Properties predicted by machine learning for real and hypothetical materials.

ML-r²SCAN run on HfCoSb in No. 216 finished: low-frequency dielectric constant = 23.5
ML-r2SCAN+U and HSE06 run on AlMoO(PO4)2 in No. 130 finished: low-frequency dielectric constant = 5.48
ML-r2SCAN+U and HSE06 run on Ce2S2Te in No. 139 finished: low-frequency dielectric constant = 27.0
ML-r²SCAN run on Ag4Mo5O17 in No. 2 finished: low-frequency dielectric constant = 15.3
ML-PBE0 run on RbScSi2O6 in No. 148 finished: low-frequency dielectric constant = 7.9
ML-r2SCAN+rVV10 and PBEsol+U run on BeAlGaTe4 in No. 36 finished: low-frequency dielectric constant = 11.4
ML-r²SCAN run on Cu2TiO4 in No. 1 finished: low-frequency dielectric constant = 22.4
ML-r2SCAN and HSE06 run on MgAg2CuV2O8 in No. 2 finished: low-frequency dielectric constant = 10.7
ML-r²SCAN run on Ca2InNbSe6 in No. 14 finished: low-frequency dielectric constant = 51.9
ML-r2SCANh run on Ba4PdSn11O16 in Pm finished: low-frequency dielectric constant = 14.8
ML-r2SCAN+U and HSE06 run on NiU3O10 in No. 2 finished: low-frequency dielectric constant = 14.0
ML-r²SCAN run on Na5InTe3 in P21/c finished: low-frequency dielectric constant = 12.9
ML-r2SCAN+U and HSE06 run on GeCoAsO6 in R3 finished: low-frequency dielectric constant = 11.9
ML-r2SCAN+U and HSE06 run on Mn2Zr3O8 in No. 212 finished: low-frequency dielectric constant = 14.6
ML-r2SCAN+U, with HSE06's ε∞ run on ZnCaTh2O6 in No. 15 finished: low-frequency dielectric constant = 20.2
ML-r2SCAN and r2SCAN+rVV10 run on Ca7MgSi4Sn4As16 in No. 2 finished: low-frequency dielectric constant = 20.0